Surrogate-model predictions

| Crystal | System | Theory | Result |
|---|---|---|---|
| ferroelectric orthorhombic hafnia | complex formed by substitutional fluorine on the oxygen site and substitutional phosphorus on the hafnium site (F$_\text{O}$–P$_\text{Hf}$) | ML-HSE06 | E$_{bind}$ (energy cost of separating the pair) for F$_\text{O}^{+}$ + P$_\text{Hf}^{-}$ → (F$_\text{O}$–P$_\text{Hf}$)$^{0}$ 0.62 eV |
| α-aluminum oxide | complex formed by substitutional chlorine on the oxygen site and a copper interstitial (Cl$_\text{O}$–Cu$_\text{i}$) | ML-estimated HSE06 | E$_{bind}$ (energy cost of separating the pair) for Cl$_\text{O}^{+}$ + Cu$_\text{i}^{2+}$ → (Cl$_\text{O}$–Cu$_\text{i}$)$^{3+}$ -0.49 eV |